Surrogate-model predictions

We ran ML-HSE06 on interstitial Fe in the first coordination shell of substitutional Ti on the Hf site in o-HfO2 (Pca21) and found that its energy gain upon Ti_Hf(-2) + Fe_i(-2) → Ti_Hf–Fe_i(-4) is -0.05 eV.